Estimates for ideal, clean interfaces

N-terminated ditantalum nitride (0001) (ε-Fe2N type) covered by CuZn(110); ML-r2SCAN+rVV10 (remark: this method has passed no lab check, and failed one on pairs that react); work of separation 1.84 J/m²
tetragonal CuAu(001)/rutile-type cobalt(II) fluoride (101) interface; ML-r2SCAN+rVV10 (remark: this method failed a lab check: work of separation); work of separation 1.15 J/m²
D03 triiron silicide (111)/hexagonal close-packed lutetium(0001) interface; ML-r2SCAN+rVV10; work of separation 3.43 J/m²
hexagonal lanthanum(0001)/cubic rubidium hexachloroplatinate (110) interface; ML-r2SCAN+rVV10 (remark: this method failed a lab check: work of separation); work of separation 2.5 J/m²
R-3m SrCN2(11-20) on Fm-3m CrN(100); ML-r2SCAN+rVV10; work of separation 1.11 J/m²
P4/mmm MnAl(201) on Im-3m Li(110); ML-r2SCAN+rVV10; work of separation 1.89 J/m²
cubic silicon(100)/monoclinic lanthanum tantalate (100) interface; ML-r2SCAN+rVV10; work of separation 1.02 J/m²
P63/mmc Mo2GaC(0001) on Fm-3m Ag(111); ML-r2SCAN+rVV10; work of separation 3.22 J/m²